compound	method	remark	unrelaxed interfacial separation energy per unit area [J m-2]
HfO2 covered by crystalline CoZrN2	ML-DFT-r2SCAN	a learned potential made the glass	2.21